Nb3Zr2 (P3m1) | ML-r2SCAN | volume: 20 Å³ per atom